Surrogate-model predictions for possibly hypothetical materials:

V6Si5(010) on BaO2(001) | ML-r2SCAN+rVV10 with HSE06 band edges (remark: this method failed a lab check) | electron injection barrier 2.31 eV
MgAuZn2 (F-43m), (331) surface | ML-DFT (r2SCAN) | surface energy per unit area 0.81 J/m^2
non-crystalline Fe-Al-Y (5 at.% Al and 4 at.% Y, balance Fe) | ML-DFT (r2SCAN) (remark: a learned potential made the glass) | density 7.19 g/cc
ScCo2GeAs2 (P1, no. 1), (1-20) surface plane | ML-DFT-PBEsol | surface energy per unit area 1.28 J/m^2